Machine-learning estimates, not calculations

Q: What does estimated HSE06 give for the La_Ti-Y_Ti pair in anatase TiO2?
A: The binding energy of the pair in charge state +1 is 0.29 eV.

Task: estimate the ML-predicted HSE06 result for calcium replacing a hafnium atom paired with interstitial cobalt in HfO2 (Pca21).
Answer: E_B (neutral) 6.14 eV

Task: estimate the ML-estimated HSE06 result for N on O's site next to interstitial Ni in β-Ga2O3.
Answer: energy lowering upon pairing, N_O(+1) + Ni_i(+2) → N_O–Ni_i(+3) -0.4 eV

Q: What does ML-estimated HSE06 give for a nearest-neighbor pair of an extra, interstitial Co atom and Ga on the Zr site in monoclinic ZrO2 (P21/c)?
A: The equilibrium binding energy at the host's own trapped hole's level is 0.56 eV.

Q: What does ML-predicted HSE06 give for Nb substituting for Ga with Cd on the Ga sublattice as its nearest neighbour in wurtzite GaN?
A: The fixed-charge binding energy for Cd_Ga(-1) + Nb_Ga(+1) → Cd_Ga–Nb_Ga(0) is 0.7 eV.

Task: estimate the ML-predicted HSE06 result for F on C's site next to interstitial Ni in 4H-SiC.
Answer: charge-conserving binding energy for F_C(0) + Ni_i(0) → F_C–Ni_i(0) 1.81 eV

Task: estimate the estimated HSE06 result for tellurium in place of one sulfur atom next to a Zr_Mo substitution in bulk 2H-MoS2.
Answer: binding energy with the Fermi level at mid-gap 0.03 eV

Q: What does ML-HSE06 give for the N_O-Si_O pair in cubic Y2O3 (Ia-3)?
A: The energy lowering upon pairing, N_O(-1) + Si_O(+2) → N_O–Si_O(+1) is 2.53 eV.

Task: estimate the ML-predicted HSE06 result for a vacancy on the gallium site beside arsenic on the gallium site in zinc-blende GaAs.
Answer: defect-pair binding energy for As_Ga(+2) + v_Ga(-1) → As_Ga–v_Ga(+1) 0.99 eV

Task: estimate the ML-estimated HSE06 result for a complex of Li on the Si site and Se on the O site in α-quartz SiO2.
Answer: binding energy of the pair in charge state 0 5.22 eV

Q: What does ML-estimated HSE06 give for an Al_Zn substitution paired with Ti on the In site in crystalline InGaZnO4, with Ga and Zn ordered in rows?
A: The binding energy with pair and constituents neutral is -0.26 eV.

Task: estimate the surrogate HSE06 result for the Fe_i-Fe_i complex in silicon.
Answer: binding energy for all-neutral constituents 0.35 eV